1. rhombohedral TlPbIn₉Hf₃(PO₃)₁₄ (space group R3): ML-r2SCAN shear modulus G 17 GPa
2. In2GeF2 (space group R-3m): ML-r2SCAN+D4 shear modulus G 15 GPa
3. orthorhombic ScIrAl₄ (space group Pmma): ML-r2SCAN shear modulus G 74 GPa
4. cubic BaAuOs₂ (space group F4̄3m): ML-r2SCAN shear modulus G 23 GPa
5. hexagonal Ag₂Mo₃OSe₆ (space group P6̄2m): ML-r2SCAN shear modulus G 24 GPa
6. tetragonal Ca₂FeO₃F (space group P4/nmm): ML-r2SCAN shear modulus G 58 GPa
7. monoclinic Cd₂Se₃S (space group Pc): ML-r2SCAN+rVV10 shear modulus G 22 GPa
8. rhombohedral CaInTe₂ (space group R3̄m): ML-r2SCAN+rVV10 shear modulus G 21 GPa
9. CsAuIrAl2 (space group P4/nmm): ML-r2SCAN shear modulus G 16 GPa
10. tetragonal Ce₁₅Sc₂Al₃N₅ (space group P4/mmm): ML-r2SCAN shear modulus G 43 GPa
11. Dy6Cu5O12 (space group P-1): ML-PBEsol shear modulus G 35 GPa
12. orthorhombic Nd₂Co₃Ge₅ (space group Ibam): ML-r2SCAN shear modulus G 62 GPa
13. Sr4Y3F17 (space group R-3): ML-r2SCAN+rVV10 shear modulus G 43 GPa
14. tetragonal Y₄TiO₅ (space group P4₂/m): ML-r2SCAN+U shear modulus G 80 GPa
15. tetragonal Na₄Pd₂O (space group I4/mmm): ML-r2SCAN shear modulus G 24 GPa
16. tetragonal MgNi₅As₄ (space group P4₁): ML-r2SCAN+rVV10 shear modulus G 43 GPa
17. monoclinic V₂ZnIrPdRu₂Pt (space group C2/m): ML-r2SCAN shear modulus G 114 GPa
18. Cs7Co4F15 (space group P21/c): ML-r2SCAN+U shear modulus G 15 GPa
19. orthorhombic InAl₂Sb₃ (space group Amm2): ML-r2SCAN+rVV10 shear modulus G 28 GPa
20. tetragonal CuAu₄Sn₅ (space group P4/mmm): ML-r2SCAN shear modulus G 14 GPa
21. rhombohedral Sm₂Zn₁₇N₃ (space group R3̄m): ML-r2SCAN shear modulus G 65 GPa
22. trigonal Hf₄Ag₂Pt₆Se (space group P3̄m1): ML-r2SCAN shear modulus G 43 GPa
23. Sm6Ba3S14 (space group P3): ML-r2SCAN+rVV10 shear modulus G 31 GPa
24. tetragonal TaNbOs₈ (space group P4/m): ML-r2SCAN shear modulus G 194 GPa
25. hexagonal TbZn₃Ga₂Sn (space group P6̄m2): ML-r2SCAN shear modulus G 33 GPa
26. MgFe5CuMo3O16 (space group Cm): ML-r2SCAN+U+rVV10 shear modulus G 38 GPa
27. YBi7Ge8Te20 (space group P-1): ML-HSE06 shear modulus G 17 GPa
28. Hf2CN (space group P4/nmm): ML-r2SCAN shear modulus G 193 GPa
29. Cs4TiMnW2N8 (space group Cmc21): ML-r2SCAN shear modulus G 22 GPa
30. rhombohedral SrNiSi₂ (space group R3̄m): ML-r2SCAN shear modulus G 52 GPa
31. triclinic Ga₈Al (space group P1̄): ML-r2SCAN shear modulus G 15 GPa
32. orthorhombic MnPd₉Zn₂ (space group Cmmm): ML-r2SCAN shear modulus G 49 GPa